These calculated values have been blurred a little, so none is exact

compound, space group, system, theory, remark, result
4H-SiC, P63mc, P on Si's site next to P on Si's site, approximate hybrid DFT (HSE06), -, trap level E_t − E_v (1+/0) 3.38 eV
monoclinic ZrO2, "P21/c, no. 14", Nb–Ga defect pair (NbZr–GaZr), approximate hybrid DFT (HSE06), -, trap level E_t − E_v (1+/0) 1.04 eV
MgO, Fm-3m, F on O's site next to Ti on Mg's site, approximate hybrid DFT (HSE06), -, trap level E_t − E_v (1+/0) 6.54 eV
rhombohedral LaAlO3, "R-3c, no. 167", vacancy–F defect pair (VLa–FO), approximate hybrid DFT (HSE06), -, trap level E_t − E_v (1+/0) 0.08 eV
zinc-blende Si0.5Ge0.5, "F-43m, no. 216", "H–P defect pair (H_i–P_Ge), atomically ordered alloy", approximate hybrid DFT (HSE06), at or just beyond a band edge in HSE06, trap level E_t − E_v (2+/0) 0.04 eV
ordered Hf0.5Zr0.5O2, "Pc, no. 7", "Ta–Sr defect pair (TaHf–SrHf), atomically ordered alloy", approximate hybrid DFT (HSE06), -, trap level E_t − E_v (2−/3−) 5.2 eV
monoclinic HfO2, "P21/c, no. 14", W–S defect pair (WHf–SO), approximate hybrid DFT (HSE06), a level of S_O–W_Hf may be missing, trap level E_t − E_v (4+/2+) 1.61 eV
AlN, -, substitutional C on the N site (CN), approximate hybrid DFT (HSE06), C_N(+4) may not be converged, trap level E_t − E_v (4+/1+) -0.26 eV
HfSiO4, I41/amd, Ti on Hf's site next to a vacancy of Si, approximate hybrid DFT (HSE06), the host may rearrange around Ti_Hf–v_Si(+1); a lower state of Ti_Hf–v_Si(+1) may be missing; Ti_Hf–v_Si can rearrange into a lower defect, trap level E_t − E_v (1+/1−) 2.14 eV
c-BAs, -, vacancy–Be defect pair (VB–BeB), approximate hybrid DFT (HSE06), -, trap level E_t − E_v (1−/2−) 0.82 eV
β-Si3N4, P63/m, O on N's site next to interstitial O, approximate hybrid DFT (HSE06), -, trap level E_t − E_v (0/1−) 1.38 eV
InP, -, Sn–P defect pair (SnIn–PIn), approximate hybrid DFT (HSE06), -, trap level E_t − E_v (2+/1+) 0.31 eV
cubic Sc2O3, "Ia-3, no. 206", substitutional F on the O site (FO), approximate hybrid DFT (HSE06), -, trap level E_t − E_v (0/1−) 5.34 eV
bixbyite In2O3, Ia-3, Si on In's site next to interstitial O, approximate hybrid DFT (HSE06), -, trap level E_t − E_v (1+/1−) 2.3 eV
anatase TiO2, I41/amd, F on O's site next to Mg on Ti's site, approximate hybrid DFT (HSE06), the host may rearrange around F_O–Mg_Ti(+1), trap level E_t − E_v (1+/1−) 0.79 eV
monoclinic Ga2O3, -, In–Fe defect pair (InGa–FeGa), approximate hybrid DFT (HSE06), -, trap level E_t − E_v (1+/0) 0.72 eV
A-type La2O3, -, N–F defect pair (NO–FO), approximate hybrid DFT (HSE06), the host may rearrange around F_O–N_O(+5); F_O–N_O(+5) may not be converged; F_O–N_O(+3) has rearranged away from the named sites; the host may rearrange around F_O–N_O(+3), trap level E_t − E_v (5+/3+) 1.46 eV
α-quartz SiO2, "P3221, no. 154", S–C defect pair (SO–CO), approximate hybrid DFT (HSE06), the host may rearrange around C_O–S_O(+2), trap level E_t − E_v (2+/1+) 1.81 eV
sinoite (Si2N2O), -, H–vacancy defect pair (H_i–V_O), approximate hybrid DFT (HSE06), the host may rearrange around v_O–H_i(-3); at or just beyond a band edge in HSE06, trap level E_t − E_v (2−/3−) 6.88 eV
GaAs, -, Sn–As defect pair (SnGa–AsGa), approximate hybrid DFT (HSE06), -, trap level E_t − E_v (2+/1+) 0.6 eV
Si, -, P–P defect pair (PSi–PSi), approximate hybrid DFT (HSE06), -, trap level E_t − E_v (2+/1+) 0.69 eV
ZnO, -, vacancy–Ag defect pair (VO–AgZn), approximate hybrid DFT (HSE06), -, trap level E_t − E_v (2+/1+) 0.57 eV
CuAu-I ordered InGaAs2, P-4m2, "Sn on In's site next to a vacancy of In, an ordered alloy", approximate hybrid DFT (HSE06), Sn_In–v_In can rearrange into a lower defect; at or just beyond a band edge in HSE06, trap level E_t − E_v (1+/0) -0.31 eV
sapphire (Al2O3), -, Ga–Ca defect pair (GaAl–CaAl), approximate hybrid DFT (HSE06), -, trap level E_t − E_v (0/1−) 0.93 eV
GaN, -, vacancy–As defect pair (VGa–AsN), approximate hybrid DFT (HSE06), As_N–v_Ga(0) can rearrange into a lower defect; As_N–v_Ga can rearrange into a lower defect, trap level E_t − E_v (0/1−) 1.8 eV
cubic Y2O3, -, F–Al defect pair (FO–AlY), approximate hybrid DFT (HSE06), -, trap level E_t − E_v (2+/1+) 0.44 eV